Within ML-r²SCAN, tetragonal SmRu2Si2 [I4/mmm, No. 139] is found to have a reflectance (dip in reflectance) of 38.0 %.

rhombohedral Fe6GaC [R-3, No. 148] was studied in ML-r²SCAN, where its reflectance (dip in reflectance) equals 47.5 %.

cubic Y4Ir7P6 [Im-3m, No. 229] was studied in ML-r²SCAN, where its reflectance (dip in reflectance) equals 42.0 %.

tetragonal Mg4CuIn3 [P4/mmm, No. 123] was studied in ML-r²SCAN, where its reflectance (dip in reflectance) equals 77.4 %.

Hf8CrNiRu2 [Fm-3m] was studied in ML-r²SCAN, where its reflectance (dip in reflectance) equals 49.7 %.

rhombohedral Sc2Mg3Zn3 [R3m, No. 160] was studied in ML-r²SCAN, where its reflectance (dip in reflectance) equals 46.5 %.

Within ML-r²SCAN, La2Pt4Ga3Sn [P-4m2] is found to have a reflectance (dip in reflectance) of 37.9 %.

tetragonal Ta2Ni9In [P4/mmm, No. 123] was studied in ML-r²SCAN, where its reflectance (dip in reflectance) equals 57.6 %.